1. monoclinic HfO2(111)/BiOBr(001) interface: ML-r2SCAN+rVV10 shortest film–substrate distance 3.01 Å
2. Pnma LaYO3(100) on Fm-3m SrF2(110), fit 3: ML-r2SCAN+rVV10 shortest film–substrate distance 2.35 Å
3. perovskite CaSnO3(100)/Y2SiO5(10-1) interface: ML-r2SCAN+rVV10 shortest film–substrate distance 2.07 Å
4. FeSe2(101)/ScNiSb(100) interface: ML-r2SCAN+rVV10 shortest film–substrate distance 2.31 Å
5. Ag3PS4(110)/GeAsSe(001) interface: ML-r2SCAN+rVV10 shortest film–substrate distance 2.87 Å
6. KF(100)/SrCuAs(0001) interface, lattice match 2: ML-r2SCAN+rVV10 shortest film–substrate distance 2.45 Å
7. Ti2N(111)/AlSb(110) interface: ML-r2SCAN+rVV10 shortest film–substrate distance 2.33 Å
8. Sb2Te3(0001)/Rb2PtS2(011) interface: ML-r2SCAN+rVV10 shortest film–substrate distance 3.52 Å
9. I41/a CaMoO4(001) on Fd-3m Ca2Nb2O7(110), fit 2: ML-r2SCAN+rVV10 shortest film–substrate distance 2.12 Å
10. Ti2AlC(0001)/AlInN2(010) [wurtzite (10-10)] interface, lattice match 3: ML-r2SCAN+rVV10 shortest film–substrate distance 2.00 Å
11. TiB2(0001)/SrAs(10-10) interface, lattice match 2: ML-r2SCAN+rVV10 shortest film–substrate distance 2.49 Å
12. AlB2-type YSi2(11-20)/MgB7(001) interface: ML-r2SCAN+rVV10 shortest film–substrate distance 2.02 Å
13. LiF(100)/Ba3Nb2O8(0001) interface: ML-r2SCAN+rVV10 shortest film–substrate distance 2.06 Å
14. monoclinic Ga2O3(100)/LiZnP(110) interface: ML-r2SCAN+rVV10 shortest film–substrate distance 1.98 Å
15. LaOF(101)/BaSnO3(100) interface: ML-r2SCAN+rVV10 shortest film–substrate distance 2.00 Å
16. MgMoN2(0001)/YSF(0001) interface: ML-r2SCAN+rVV10 shortest film–substrate distance 1.97 Å
17. PtGe(011)/GaGeTe(0001) interface, lattice match 2: ML-r2SCAN+rVV10 shortest film–substrate distance 2.92 Å
18. Pm-3m YPt3(110) on Fm-3m LiH(100): ML-r2SCAN+rVV10 shortest film–substrate distance 1.81 Å
19. KHgF3(110)/Cu2ZnGeSe4(001) interface: ML-r2SCAN+rVV10 shortest film–substrate distance 1.97 Å
20. Fm-3m ScAs(100) on P-4m2 Ga2AsP(100) [zincblende (110)]: ML-r2SCAN+rVV10 shortest film–substrate distance 2.50 Å
21. SrY2O4(001)/Si2CN4(100) interface: ML-r2SCAN+rVV10 shortest film–substrate distance 1.63 Å
22. Na(100)/Ti2N(110) interface: ML-r2SCAN+rVV10 shortest film–substrate distance 2.75 Å
23. BeS(110)/LaNbO4(010) interface: ML-r2SCAN+rVV10 shortest film–substrate distance 1.59 Å
24. I-42m Cu2CdSnS4(001) on I41/amd ThCl4(100): ML-r2SCAN+rVV10 shortest film–substrate distance 2.58 Å